Estimates only: a machine-learned model predicted what each named method would give, and no value below is a calculation or measurement. Some random noise has been added.

The ML-predicted hybrid DFT (HSE06) E_bind (neutral defects, isolated defects minus complex) for the (Si_As–B_Ga) defect complex in CuAu-type In0.5Ga0.5As (modeled as an ordered alloy) is 0.2 eV.
In ML-predicted hybrid DFT (HSE06), the binding energy of the complex (> 0 is attractive) for neutral defects associated with an interstitial Zn atom next to a F dopant on a Se site (Zn_i–F_Se) in 2H-WSe2 (P6_3/mmc, #194) is 0.8 eV.
For a defect pair of Ti-site P and a vanadium interstitial in tetragonal SrTiO3 (I4/mcm), the ML-predicted hybrid DFT (HSE06) Eb for neutral defects (energy cost of separating the pair) is 2.6 eV.
[ML-predicted r2SCAN+rVV10] The interfacial work of separation (both surfaces relaxed, impurity retained by the one that binds it more strongly) for Pd2Si(11-21) (Fe2P type) coated with Ag(001), with 2.8 C atoms per square nanometre at the boundary (remark: this method has passed no lab check, and failed one on pairs that react) is about 2.17 J/m^2.
The segregation energy per atom (most stable interface position minus a position inside the semiconductor) that ML-predicted DFT (r2SCAN) assigns to B at a site normally held by Si at the amorphous Si0.6Ca0.4O1.16N0.29/SiGe(001) interface (remark: an idealized interface; a learned potential made the glass) is -0.4 eV.
For Mn on Ge's site next to interstitial Sc in zinc-blende SiGe (F-43m, an ordered alloy), we find the ML-predicted hybrid DFT (HSE06) binding energy Eb for neutral defects (positive means attraction) to be 2.64 eV.
ML-predicted r2SCAN+rVV10 puts the relaxed film-substrate work of separation for a film of Y(0001) on Ta2C(01-11) (anti-CdI2 type) with 1 ML of F at the interface (remark: this method has passed no lab check, and failed one on pairs that react) at 2.2 J/m^2.
As for Cr at an interstitial site at the plane of contact between Sb and Si(110) (remark: an idealized interface), the energy of segregation (dopant at the optimal interface site minus dopant in the semiconductor) with ML-predicted DFT (r2SCAN) comes out at -0.10 eV.
Going by ML-predicted hybrid DFT (HSE06), the pairing energy (isolated defects minus complex) for neutral pair from neutral constituents for the complex formed by a Hf self-interstitial and F on the O site in HfSiO4 (No. 141) should be -0.8 eV.
If you need the association energy (neutral pair from neutral constituents, energy cost of separating the pair) for an As_Si-Sn_Si pair in silicon (Si), ML-predicted hybrid DFT (HSE06) gives about 0.6 eV.
The ML-predicted hybrid DFT (HSE06) total neutral-cluster binding energy for the vacancy-centred InPV cluster in diamond cubic Si (Fd-3m) is 3.8 eV.
Turning to ZrO2(210) (polar orthorhombic hafnia structure) covered first with Mg at 6.0 atoms per nm² and then with Hf(0001) (remark: this method failed a lab check: a work of adhesion's change between two substrates), the ML-predicted r2SCAN+rVV10 relaxed separation energy per unit area amounts to 1.6 J/m^2.
At the ML-predicted hybrid DFT (HSE06) level, the binding energy of the complex (positive means attraction) for neutral pair from neutral constituents for a Cl_i-Na_i pair in zinc-blende ZnSe is about 2.62 eV.
For the binding energy (neutral defects, energy released on pairing) of a defect pair of a substitutional Re atom and a Ti interstitial defect (Re_Si–Ti_i) in silicon-I, ML-predicted hybrid DFT (HSE06) yields 2.0 eV.
In ML-predicted DFT (r2SCAN), the relaxed work of separation associated with the Pt(111)/La2O3(0001) (A-type sesquioxide type) junction incorporating B at a coverage of 2/3 ML (remark: not checked against measurements) is 2.01 J/m^2.
Method: ML-predicted r2SCAN+rVV10; property: work of separation (relaxed, with the impurity staying on whichever surface gives the lower energy); structure: the Na(110)/ZrO2(111) (baddeleyite structure) interface with 5.1e14 Mg atoms per square centimetre (remark: this method failed a lab check: a work of adhesion's change between two substrates); value: 0.5 J/m^2.
For reference, the ML-predicted r2SCAN+rVV10 work of adhesion (energy per area to part the interface into relaxed surfaces, leaving the impurity where the energy is lower) for Bi(0001) on OsB2(110) (ruthenium diboride type) with 1.71 ML of S between them (remark: this method has passed no lab check, and failed one on pairs that react) is 0.6 J/m^2.
